Estimates, from a fitted model

Columns: ML-estimated formation enthalpy per atom [eV per atom]; ML-estimated volume per atom [Å³]; ML-estimated thermal conductivity [W/(m K)]; ML-estimated Youngs modulus [GPa]; ML-estimated Debye characteristic temperature [K]
NdSe₂ | -1.8 24.4 3.15 93 251
Sr2CdMoO6 | -2.5 13.57 2.12 129 378
SeSb | -0.23 27.4 1.03 45.7 191
Cl₅In₃ | -1.1 28.8 0.71 18.4 147
Be₃Ga₈O₁₅ | -2.5 9.67 11.0 245 621
Ga₀.₉₀₁Te₀.₀₉₉ | -0.13 20.8 20.4 71 238
MgCu (Pm-3m, No. 221) | -0.10 15.46 192 81 343
Rb₂NaPrCl₆ | -2.4 31.0 0.77 24.9 191
Fe₃N₂ | -0.16 9.61 13.0 236 520
CuH₂I₂O₇ | -0.63 12.75 1.31 47.5 267
Pr2Cu11Bi3As4 | -0.31 17.80 12.0 85 222
BaC | -0.17 29.6 2.50 28.2 162
RbWBF₁₀ | -2.9 15.33 1.10 19.1 184
EuAl | -0.41 27.9 5.2 62 233
AlBrO | -2.5 18.42 5.6 66 321
Ga₂(CrO₄)₃ | -1.8 13.84 4.42 72 399
ScI₃ | -1.4 38.3 1.24 23.5 134
RbLiCd₂Cl₆ | -1.7 24.9 0.72 28.4 198
Li₄HfTa₂O₉ | -3.0 10.75 1.90 166 443
YGe3 (Pm-3m) | -0.52 19.65 22.7 93 303
PtH | 0.09 8.83 45.2 138 262
CsH₂ | -0.27 24.8 1.97 15.7 151
CaRu₃ | 0.06 16.79 18.5 151 294
Ti₃Ge | -0.48 16.29 12.5 165 375
LiS₃ | -0.59 19.69 2.32 31.8 289
AgH | 0.19 11.25 3.47 52 233
HoSc₂ | -0.12 27.0 11.4 73 255
Nd₂SiO₅ | -3.7 14.02 2.76 144 418
LuIn | -0.52 25.2 29.0 64 179
KFeBr₄ | -1.2 32.8 1.16 13.9 128
Ir₃P | -0.31 13.70 20.4 308 305
Ba₃Sc₆As₇ | -1.4 25.0 3.49 99 299